These calculated values have been blurred a little, so none is exact

| Compound | Space group | System | Theory | Remark | Result |
|---|---|---|---|---|---|
| HfO2 | No. 29 | interstitial O adjacent to Ti substituting for Hf | approximate HSE06 | - | pairing energy (neutral pair from neutral constituents, > 0 is attractive) 0.26 eV |
| InGaZnO4 | No. 10 | In vacancy defect adjacent to Si substituting for Ga, atomically ordered alloy | approximate HSE06 | Si_Ga–v_In can rearrange into a lower defect | pairing energy (EF = Ev + Eg/2, > 0 is attractive) 1.23 eV |
| alpha-Al2O3 | No. 167 | La substituting for Al adjacent to La substituting for Al | approximate HSE06 | - | (+2/+1) defect level above the top of the valence band 0.7 eV |
| Si | - | Bi-vacancy complex | approximate HSE06 | at or just beyond a band edge in HSE06 | (+2/+1) defect level above the top of the valence band 0.45 eV |
| BN | F-43m | O on N's site next to S on N's site | approximate HSE06 | - | pairing energy (EF = Ev + Eg/2, > 0 is attractive) -1.49 eV |
| low quartz (SiO2) | - | Zr substituting for Si adjacent to Sn substituting for Si | approximate HSE06 | the host may rearrange around Sn_Si–Zr_Si(-1) | pairing energy (n-type limit, EF = Ec, > 0 is attractive) -0.35 eV |
| zinc-blende GaP | F-43m | Si on Ga's site next to a vacancy of Ga | approximate HSE06 | Si_Ga–v_Ga can rearrange into a lower defect; v_Ga can rearrange into a lower defect | pairing energy (neutral pair from neutral constituents, > 0 is attractive) 2.51 eV |
| GaN | - | Be substituting for Ga adjacent to As substituting for N | approximate HSE06 | As_N–Be_Ga(+4) can rearrange into a lower defect; As_N–Be_Ga(+4) has rearranged away from the named sites; As_N–Be_Ga(+4) may not be converged; As_N–Be_Ga can rearrange into a lower defect | (+4/+2) defect level above the top of the valence band 0.56 eV |
| 4H-SiC | - | C vacancy defect adjacent to vanadium substituting for Si | approximate HSE06 | - | pairing energy (neutral pair from neutral constituents, > 0 is attractive) 2.36 eV |
| monoclinic Ga2O3 | - | Cl substituting for O adjacent to C substituting for O | approximate HSE06 | - | pairing energy (neutral pair from neutral constituents, > 0 is attractive) 0.62 eV |
| Ge | - | interstitial F atom adjacent to a lattice vacancy | approximate HSE06 | - | (-2/-3) defect level above the top of the valence band 1.12 eV |
| Si2N2O | No. 36 | interstitial H atom adjacent to B substituting for Si | approximate HSE06 | - | (+1/0) defect level above the top of the valence band 0.11 eV |
| cubic diamond (C) | - | interstitial H atom adjacent to B at a substitutional site | approximate HSE06 | - | pairing energy (p-type limit, EF = Ev, > 0 is attractive) 2.68 eV |
| wurtzite AlN | P63mc | Ca on Al's site next to a vacancy of N | approximate HSE06 | - | (0/-1) defect level below the bottom of the conduction band 1.13 eV |
| zinc-blende GaAs | F-43m | N on As's site next to Se on As's site | approximate HSE06 | - | pairing energy (p-type limit, EF = Ev, > 0 is attractive) -0.22 eV |
| ZnO | - | Na substituting for Zn adjacent to Mg substituting for Zn | approximate HSE06 | a level of Mg_Zn–Na_Zn(0) may be missing; a level of Na_Zn may be missing | pairing energy (neutral pair from neutral constituents, > 0 is attractive) 0.19 eV |
| β-Si3N4 | - | interstitial O atom adjacent to C substituting for Si | approximate HSE06 | C_Si–O_i(0) can rearrange into a lower defect; C_Si–O_i can rearrange into a lower defect | pairing energy ((C_Si-O_i)^× formed from C_Si^× + O_i^×, > 0 is attractive) 2.12 eV |
| monoclinic ZrO2 | No. 14 | Si_i diffusion, q = +4 | approximate HSE06 | - | E_mig within the (1 0 0) plane 2.68 eV |
| ordered Hf0.5Zr0.5O2 | No. 7 | Ta substituting for Hf adjacent to C substituting for O, atomically ordered alloy | approximate HSE06 | the host may rearrange around C_O–Ta_Hf(+7); C_O–Ta_Hf(+7) may not be converged; the host may rearrange around C_O(+6); C_O(+6) may not be converged | pairing energy ((C_O-Ta_Hf)^••••••• formed from C_O^•••••• + Ta_Hf^•, > 0 is attractive) -0.27 eV |
| bixbyite In2O3 | Ia-3 | vacancy of In next to a vacancy of O | approximate HSE06 | - | pairing energy (neutral pair from neutral constituents, > 0 is attractive) 3.3 eV |
| WS2 | P63/mmc | N migration by the interstitial mechanism, bulk 2H, charge -1 | approximate HSE06 | - | E_mig within the (0 0 1) plane 2.7 eV |
| rhombohedral LaAlO3 | No. 167 | Ti_i diffusion, q = +4 | approximate r2SCAN | In r2SCAN a form with the displaced host atom further from the guest, or the host further rearranged, lies up to 0.3 eV below the lowest compact form | migration barrier for 3D percolation 2.65 eV |
| orthorhombic YF3 | No. 62 | Fe_i diffusion, q = +3, unpaired electrons: 5 | approximate r2SCAN | - | migration energy barrier along the [0 1 0] direction 1.5 eV |
| bulk 2H-MoS2 | No. 194 | Ag_i diffusion, q = +1 | approximate r2SCAN | - | E_mig within the (0 0 1) plane 0.5 eV |